| crystal | method | remark | Young's contact angle [degrees] |
|---|---|---|---|
| Cu3Au(111) in contact with Sc-terminated ScB2(0001) | ML-r2SCAN+rVV10 | this method failed a lab check | 0 |
| Pd(111) in contact with NiSi2(111) | ML-r2SCAN+rVV10 | this method failed a lab check | 5 |
| Ni(111) in contact with S-terminated Ti2SC(0001) | ML-r2SCAN+rVV10 | this method failed a lab check | 89 |
| Cu(111) on CaO(110) (rock salt structure) | ML-r2SCAN+rVV10 | this method failed a lab check | 103 |
| Pb(111) in contact with TiO2-terminated SrTiO3(001) | ML-r2SCAN+rVV10 | this method failed a lab check | 78 |
| Zn(0001) in contact with bixbyite-type In2O3(110) | ML-r2SCAN+rVV10 | this method failed a lab check | 8 |
| NiAl(110) on ZnO(11−20) (wurtzite structure) | ML-r2SCAN+rVV10 | this method failed a lab check | 101 |
| Ba(110) in contact with AlN(11−20) | ML-r2SCAN+rVV10 | this method failed a lab check | 6 |
| AgMg(110) in contact with ZnF2(110) | ML-r2SCAN+rVV10 | this method failed a lab check | 83 |
| Ga(010) in contact with Ti-terminated Ti5Si3(0001) | ML-r2SCAN+rVV10 | this method failed a lab check | 19 |
| Pt(111) on NaTaO3(001) (orthorhombic perovskite structure) | ML-r2SCAN+rVV10 | this method failed a lab check | 122 |
| CoAl(110) in contact with B-terminated HfB2(0001) | ML-r2SCAN+rVV10 | this method failed a lab check | 44 |
| Nb(110) in contact with ZnGa2O4(001) | ML-r2SCAN+rVV10 | this method failed a lab check | 99 |
| Ca(001) in contact with α-cristobalite-type SiO2(101) | ML-r2SCAN+rVV10 | this method failed a lab check | 92 |
| Ta(110) in contact with C-terminated MoC(0001) | ML-r2SCAN+rVV10 | this method failed a lab check | 0 |
| Rh(001) in contact with WSi2(101) | ML-r2SCAN+rVV10 | this method failed a lab check | 46 |